compound & method & remark & estimated electronic band gap ignoring tail states [eV] \\
\hline
a-Ge–As–Te–Se (25 at.% Ge, 19 at.% As, 19 at.% Te and 37 at.% Se) & ML-r²SCAN+D3 & a learned potential made the glass & 1.3 \\
a-Ge–Sb–Te–Se (33 at.% Ge, 32 at.% Sb, 14 at.% Te and 21 at.% Se) & ML-DFT-HSE06 & a learned potential made the glass & 1.3 \\